Calculated results with some random noise added

{"formula": "m-hafnia", "case": "C-on-O substitution adjacent to a N-on-O substitution", "xc": "approximate DFT-HSE06", "remark": "a level of C_O–N_O may be missing", "binding energy (positive if they attract) (C_O(-2) + N_O(-1) → C_O–N_O(-3)) [eV]": -0.64}